Estimated by a model fitted to DFT

Compound, Functional, Remark, Work of separation [J/m²]
Th3N4 (0001)/BaAu2P4 (011), ML-estimated r2SCAN+rVV10, -, 1.27
CuPd (110)/NbC (001) (rock salt structure) interface, ML-estimated r2SCAN+rVV10, "this method has passed no lab check, and failed one on pairs that react", 2.68
SrHg (110)/BAs (110), ML-estimated r2SCAN+rVV10, this method failed a lab check: work of separation, 1.35
HfH2 (112)/MoB2 (10-11), ML-estimated r2SCAN+rVV10, -, 2.91
R-3m Bi(0001) on I4/mmm La2O2Te(103), ML-estimated r2SCAN+rVV10, this method failed a lab check: work of separation, 0.45
Pm-3m LuMg(100) on I-42d CaGeN2(110), ML-estimated r2SCAN+rVV10, this method failed a lab check: work of separation, 3.3
PrMg (110)/AgI (110), ML-estimated r2SCAN+rVV10, this method failed a lab check: work of separation, 1.27
GaP (110)/AlInP2 (112) [zincblende (110)], ML-estimated r2SCAN+rVV10, -, 2
NbAs (103)/NiSi2 (111), ML-estimated r2SCAN+rVV10, -, 1.54
Au (100)/cubic CuI (111)A, ML-estimated r2SCAN+rVV10, this method failed a lab check: work of separation, 0.93
I41/a CaWO4(101) on P-3m1 Sm2O2S(0001), ML-estimated r2SCAN+rVV10, -, 1.03
Pm-3m PrMg(100) on P4/mmm MnPt(101), ML-estimated r2SCAN+rVV10, -, 2.81
CoAl(110) on Ti-ended CaTiO3(010) (orthorhombic perovskite structure), ML-estimated r2SCAN+rVV10, this method failed a lab check: a work of adhesion's change between two substrates, 1.56
K2SnCl6 (100)/Ar (100), ML-estimated r2SCAN+rVV10, -, 0.07
C2/m Ta2Te3(20-1) on P4/nmm HfSiS(001), ML-estimated r2SCAN+rVV10, -, 0.33
Hf (0001)/LaSn3 (110), ML-estimated r2SCAN+rVV10, -, 2.69
CoAl (110)/LaInO3 (100) (orthorhombic perovskite structure) interface, ML-estimated r2SCAN+rVV10, this method failed a lab check: a work of adhesion's change between two substrates, 2.08
LiCl (100)/BaAgSb (10-10), ML-estimated r2SCAN+rVV10, -, 0.36
CaO (100)/Li2O (111), ML-estimated r2SCAN+rVV10, -, 0.52
P21/m ZrSe3(001) on Fm-3m KCl(110), ML-estimated r2SCAN+rVV10, -, 0.23
Pa-3 PtP2(100) on Pbca PdSe2(001), ML-estimated r2SCAN+rVV10, -, 0.89
Pb (110)/KErS2 (0001), ML-estimated r2SCAN+rVV10, this method failed a lab check: work of separation, 0.23
Pm-3m SrMg(111) on Fm-3m Cu(111), ML-estimated r2SCAN+rVV10, -, 2.14
cubic C (110)/V2MoO8 (010), ML-estimated r2SCAN+rVV10, -, 1.84